# Neural-network predictions for materials that may not exist

At the ML-DFT (r2SCAN) level, C$_{2}$TiO$_{6}$ (001) [P2/m] shows a surface energy of 0.3 J/m2.